# Predictions of a model fitted to DFT for real and hypothetical materials

Calculations on amorphous tin-germanium-antimony-selenium (21 at.% Sn, 21 at.% Ge, 33 at.% Sb and 25 at.% Se) with ML-r2SCAN with HSE06's shift (remark: a learned potential made the glass; this method failed a lab check) yield a predicted optical band gap Eg from the Tauc plot of 0.27 eV. With ML-r2SCAN+D3, we obtain for amorphous aluminum-germanium-arsenic-selenium (19 at.% Al, 21 at.% Ge, 24 at.% As and 36 at.% Se) (remark: a learned potential made the glass) a form. energy of -0.40 eV atom⁻¹.